# Neural-network predictions for materials that may not exist

[ML-r2SCAN+U] PON (space group Pnma), neutral O vacancy, O-rich: formation enthalpy = 3.8 eV
[ML-r²SCAN] SrPtAl (space group Pmma), neutral Pt vacancy, Pt-rich: formation enthalpy = 2.8 eV
[ML-r²SCAN] Ag₂Au₂Pb (space group P4₂/mnm), neutral Vac_{Ag} defect, Ag-rich conditions: formation enthalpy = 0.4 eV
[ML-r²SCAN] Dy(TeO₃)H (space group Pnma), neutral Vac_{Dy} defect, Dy-rich conditions: formation enthalpy = 12.6 eV